{"formula": "trigonal Ag3P2S8", "sg": "#164", "xc": "ML-r²SCAN+rVV10", "bare plasma frequency ωpl [eV]": 1.3}